- CaCdPF (space group No. 129): ML-r²SCAN predicted energy gap 1.76 eV
- Cs$_{2}$LiNdHF$_{5}$ (space group No. 2): ML-r²SCAN (remark: 4f levels left out) predicted energy gap 4.99 eV
- KTi5O10 (space group P21/m): ML-r²SCAN predicted energy gap 0.00 eV
- Li$_{2}$MnNpO$_{6}$ (space group No. 146): ML-r²SCAN predicted energy gap 0.67 eV
- MnTmNb$_{2}$S$_{6}$ (space group No. 1): ML-r2SCAN+rVV10 (remark: 4f levels left out) predicted energy gap 0.12 eV
- BaSrCrNiO$_{6}$ (space group No. 14): ML-r²SCAN predicted energy gap 0.75 eV
- Bi$_{4}$ZnS$_{4}$ (space group No. 164): ML-r2SCAN+D4 predicted energy gap 0.00 eV
- Rb$_{2}$TiTe$_{2}$Se (space group No. 15): ML-r2SCAN+rVV10 predicted energy gap 0.87 eV